Neural-network predictions for real and hypothetical materials (not simulated directly):

formula; functional; remark; mass density [g/cm^3]
amorphous B0.45Si0.36Y0.19O0.79N0.59; ML-r2SCAN+rVV10; a learned potential made the glass; 3.05
amorphous Na0.86Al0.14O0.21N0.29; ML-r2SCAN+rVV10; a learned potential made the glass; 2.67
amorphous Ge60S26Te14; ML-r2SCAN+rVV10; a learned potential made the glass; 4.58
amorphous Al2O3-SiO2-B2O3 (molar ratio 55.8:33.3:10.8); ML-r2SCAN+rVV10; a learned potential made the glass; 2.81
amorphous Fe70B24Zn6; ML-r2SCAN meta-GGA; a learned potential made the glass; 7.28
amorphous Zr0.7Ba0.19Mg0.11O0.57N0.75; ML-r2SCAN+rVV10; a learned potential made the glass; 5.24
amorphous SiO2-HfO2-Ta2O5 (molar ratio 51.7:33.3:14.9); ML-r2SCAN+rVV10; a learned potential made the glass; 5.46
amorphous Al0.82Si0.18O1.22N0.25; ML-r2SCAN+rVV10; a learned potential made the glass; 3.05
amorphous S45Sb29Te26; ML-r2SCAN+rVV10; a learned potential made the glass; 4.60
amorphous Ti49La31Zr20 oxide; ML-r2SCAN+rVV10; a learned potential made the glass; 5.11
amorphous Sb37Te33Ga30; ML-r2SCAN+rVV10; a learned potential made the glass; 5.71
amorphous Al82Si18 oxynitride with 72% N; ML-r2SCAN+rVV10; a learned potential made the glass; 3.11
amorphous Se54Ge32Sn14; ML-r2SCAN+rVV10; a learned potential made the glass; 4.96
amorphous Ta58Nb32Hf10 oxide; ML-r2SCAN+rVV10; a learned potential made the glass; 6.49
amorphous La0.52Ta0.48O1.21N0.52; ML-r2SCAN+rVV10; a learned potential made the glass; 7.45
amorphous Si0.74Zr0.17Ba0.09O1.51N0.27; ML-r2SCAN+rVV10; a learned potential made the glass; 3.24